Machine-learning estimates, not calculations

compound	theory	remark	W_sep [J/m²]
film of Cu₃Sn(001) (Pmmn) on PtSi(011) (Pnma)	ML-estimated r²SCAN+rVV10	-	1.9
film of CrB(010) (Cmcm) on Ba₅Sb₄(100) (Cmce)	ML-estimated r²SCAN+rVV10	this method failed a lab check: work of separation	2.2
film of ZnGeAs₂(110) (I4̄2d) on BeF₂(101̄1) (P3₁21)	ML-estimated r²SCAN+rVV10	-	0.4
Fm-3m ScB12(110) on P21/m ZrS3(001)	ML-estimated r²SCAN+rVV10	this method failed a lab check: work of separation	1.6
P63/mmc InGaO3(10-12) on F-43m GaN(110)	ML-estimated r²SCAN+rVV10	-	2.4
film of Hf₅Ge₃(0001) (P6₃/mcm) on Ac(111) (Fm3̄m)	ML-estimated r²SCAN+rVV10	-	2.2
film of Nb₃Si(100) (P4₂/n) on YNi₂(100) (Fd3̄m)	ML-estimated r²SCAN+rVV10	-	3.8
Zr(0001)/LaPO₄(010)	ML-estimated r²SCAN+rVV10	this method failed a lab check: a work of adhesion's change between two substrates	1.1
film of Nb₃B₄(001) (Immm) on Xe(111) (Fm3̄m)	ML-estimated r²SCAN+rVV10	this method failed a lab check: work of separation	0.3
P63mc PbI2(0001) [4H polytype] on 4H SiC(0001)B	ML-estimated r²SCAN+rVV10	-	0.6
film of Tc(101̄0) (P6₃/mmc) on Rb₂PtCl₆(110) (Fm3̄m)	ML-estimated r²SCAN+rVV10	this method failed a lab check: work of separation	1.1
Cmcm TaB(111) on R-3m KPrO2(10-14)	ML-estimated r²SCAN+rVV10	this method failed a lab check: work of separation	1.1
film of Ru₂Si(010) (Pnma) on Pt(111) (Fm3̄m)	ML-estimated r²SCAN+rVV10	-	4.4
P-3m1 SiTe2(0001) on Fm-3m SrCl2(111)	ML-estimated r²SCAN+rVV10	this method failed a lab check: work of separation	0.2
film of MnPt(101) (P4/mmm) on BeO(0001)A (P6₃mc)	ML-estimated r²SCAN+rVV10	this method failed a lab check: work of separation	2
Pm-3m Sc3InN(100) on Fm-3m KBr(100)	ML-estimated r²SCAN+rVV10	this method failed a lab check: work of separation	0.7
film of NiSi₂(111) (Fm3̄m) on YOF(0001) (R3̄m)	ML-estimated r²SCAN+rVV10	this method failed a lab check: work of separation	0.4
Re(0001)/HfSi₂(101)	ML-estimated r²SCAN+rVV10	this method has passed no lab check, and failed one on pairs that react	3.7
film of RhSi(111) (P2₁3) on GaN(0001)B (P6₃mc)	ML-estimated r²SCAN+rVV10	this method failed a lab check: work of separation	3.6
film of VIr₃(110) (Pm3̄m) on Mo₅Si₃(101) (I4/mcm)	ML-estimated r²SCAN+rVV10	-	4.9
Im-3m Li(100) on P-3m1 Sc2C(10-10)	ML-estimated r²SCAN+rVV10	-	1.5
film of InSiTe₃(0001) (P3̄1m) on Li₂CeP₂(0001) (P3̄m1)	ML-estimated r²SCAN+rVV10	-	0.5
Pb(001)/corundum-structured In₂O₃(112̄0)	ML-estimated r²SCAN+rVV10	this method failed a lab check: a work of adhesion's change between two substrates	0.8
film of LaMg₃(111) (Fm3̄m) on Ti₂AlC(0001) (P6₃/mmc)	ML-estimated r²SCAN+rVV10	-	2.6